Q: What does ML-HSE06 + SOC give for the Al0.875Ga0.125As0.875P0.125/InP heterojunction (substrate: GaAs(001)) (remark: this method failed a lab check)?
A: The hole barrier from the first layer into the second is -0.22 eV.

Task: estimate the ML-DFT-r2SCAN result for the Ni(Nb) alloy at 750 K.
Answer: free energy of segregation to grain boundaries -0.61 eV

Task: estimate the ML-DFT-r2SCAN result for amorphous Fe79Co4B17 alloy (remark: a learned potential made the glass).
Answer: density 7.45 g/cm³

Task: estimate the ML model of a learned potential result for amorphous Si66Al24Y10 oxide.
Answer: density 2.58 g/cm³

Task: estimate the ML-DFT-r2SCAN result for a crystalline Ti3WC4/ZrO2 stack (remark: a learned potential made the glass).
Answer: unrelaxed work of separation 1.60 J/m²

Q: What does ML-HSE06 + SOC give for the InGaAs (In content 56.25%)/AlGaSb (Al content 68.75%) heterojunction (substrate: InP(001)) (remark: this method failed a lab check)?
A: The electron barrier from the first layer into the second is 0.90 eV.

Q: What does an ML model of a learned potential give for a-(SiO2)0.802(Al2O3)0.198?
A: The density is 2.33 g/cm³.

Task: estimate the ML-r2SCAN+rVV10 result for AlF3(01-12) on MgAl2O4(111) (remark: this method failed a lab check).
Answer: work of separation 1.61 J/m²

Q: What does ML-DFT-r2SCAN give for DyCrSi4 (P6/mmm)?
A: The plasma energy in r2SCAN is 3.44 eV.

Q: What does ML-r2SCAN+rVV10 give for amorphous Si50Ca33P17 oxide (remark: a learned potential made the glass)?
A: The density is 2.66 g/cm³.

Q: What does ML-DFT-r2SCAN give for Ir2TcTl (Cmcm)?
A: The formation energy is 0.09 eV per atom.

Task: estimate the ML-DFT-HSE06 result for RbSb2S4 (P-1).
Answer: estimated band gap 2.00 eV

Task: estimate the ML-DFT-HSE06 result for Pd on Ga's site in BaYGaTe3 (C2221) (remark: further charges may be stable).
Answer: transition level above valence band (+1/0) 0.12 eV

Q: What does an ML model of the study of adsorption in HSE06+D4 (starting from r2SCAN+rVV10's structures) give for PdMg(112) (P4/mmm)?
A: The adsorption energy of CO by HSE06+D4 is -1.26 eV.

Task: estimate the ML-r2SCAN with HSE06's shift result for a-Al0.71Si0.29O0.822N0.548 (remark: a learned potential made the glass; this method failed a lab check).
Answer: estimated Tauc gap 4.88 eV

Task: estimate the ML-DFT-r2SCAN result for CaFeAl2(001) (I4/mmm).
Answer: surface energy 0.69 J/m²

Task: estimate the ML-r2SCAN+rVV10 result for amorphous Ge39As34S13Te14 (remark: a learned potential made the glass).
Answer: density 4.83 g/cm³

Task: estimate the ML-DFT-r2SCAN result for LuFe3Si2 (P6/mmm).
Answer: bulk modulus 146 GPa

Task: estimate the ML-DFT-r2SCAN result for NbTiB2 (Pmc21).
Answer: bulk modulus 245 GPa

Q: What does ML-r2SCAN on a learned potential's paths give for Hg migration by the vacancy mechanism in Hg3Ru2O7 (Cmc21) (path: the easiest)?
A: The migration barrier is 0.74 eV.

Task: estimate the ML-DFT-r2SCAN result for a dilute Ga dopant in body-centered tetragonal In.
Answer: heat of solution from its element 0.41 eV

Q: What does ML-DFT-r2SCAN give for Ba2TiSiN4 (Pca21)?
A: The mean lattice thermal conductivity with one isotope of each element at 300 K by the Boltzmann equation in r2SCAN is 3.21 W/(m K).

Task: estimate the ML-DFT-HSE06 result for Sc2Cr3InGa2O12 (P212121).
Answer: electronic permittivity 4.43

Task: estimate the ML-r2SCAN+D3 result for a-Ge16As10Sb22Te46Se6 (remark: a learned potential made the glass).
Answer: formation energy 0.03 eV/atom

Task: estimate the ML-DFT-r2SCAN result for N-terminated diamond(001) with a V3Si overlayer.
Answer: interface energy 2.11 J/m²

Q: What does ML-DFT-r2SCAN give for ScV(PO4)2(SO4) (Cc)?
A: The formation energy is -2.39 eV per atom.

Q: What does ML-r2SCAN+rVV10 give for Tl9SmSe6 (I4/m)?
A: The bulk modulus is 30.0 GPa.

Q: What does ML-r2SCAN+U give for Li2SnZr(P2O7)2 (Aem2)?
A: The hole mass is 4.4 m_e.

Q: What does ML-DFT-r2SCAN give for Li4SrSb2 (R-3m)?
A: The formation energy is -0.92 eV per atom.

Q: What does ML-DFT-r2SCAN give for AlP3B (P-62m)?
A: The bulk modulus is 100 GPa.

Q: What does ML-DFT-r2SCAN give for the (111) surface of ZnSi6Pd9Pt2 (C2/m)?
A: The surface energy is 1.36 J/m².

Q: What does ML-DFT-HSE06 give for Li2Tl2GeTe4 (C222)?
A: The estimated band gap is 1.01 eV.